Machine-learning estimates, not calculations

Crystal	Symmetry	Case	Method	Migration barrier [eV]
LaAlO3	R-3c	Au migration by the interstitial mechanism, rhombohedral, charge -1	surrogate HSE06 hybrid DFT	1.12
AlAs	F-43m	Se migration by the vacancy mechanism, zinc-blende, on As's site, paired with a vacancy of As, charge +2	ML-r2SCAN meta-GGA	2.57
SiC	P6$_3$mc, hexagonal	diffusion of interstitial Fe, 4H, charge state +1	ML-HSE06 hybrid DFT	2.39
HfO$_2$	P2$_1$/c, monoclinic	diffusion of the $\mathrm{Fe_{Hf}}$-$\mathrm{V_{Hf}}$ complex, monoclinic, charge state -5	ML-HSE06 hybrid DFT	2.67
ZnTe	F$\bar{4}$3m, cubic	diffusion of interstitial H, zinc-blende, charge state +1	surrogate HSE06 hybrid DFT	0.52
Al2O3	R-3c	Zn migration by the interstitial mechanism, corundum, charge 0	ML-predicted r2SCAN meta-GGA	1.52
BN	P63/mmc	I migration by the interstitial mechanism, hexagonal, charge +1	estimated r2SCAN meta-GGA	0.18
BAs	F$\bar{4}$3m, cubic	diffusion of interstitial Pd, zinc-blende, charge state 0	ML-estimated r2SCAN meta-GGA	1.08